# Neural-network predictions for possibly hypothetical materials (not simulated directly)

ML-r²SCAN run on film of NiB on Si (110), with segregated As finished: interfacial energy γ = 0.53 J m-2
ML-r²SCAN run on film of WIr on In₂AsP (110) finished: interfacial energy γ = 1.11 J m-2
ML-r²SCAN run on film of Ga on 6H-SiC (0001) finished: interfacial energy γ = 1.46 J m-2
ML-r²SCAN run on HfOs on Si(111), with segregated S finished: interfacial energy γ = 0.63 J m-2
ML-r²SCAN run on film of ZrRu₂ on CdSe (0001) finished: interfacial energy γ = 0.13 J m-2
ML-r²SCAN run on film of Ti₂AlC on H-terminated diamond (111) finished: interfacial energy γ = 0.54 J m-2
ML-r²SCAN run on film of Li on ZnO (0001) finished: interfacial energy γ = -6.66 J m-2
ML-r²SCAN run on film of Mg on BAs (110) finished: interfacial energy γ = 0.08 J m-2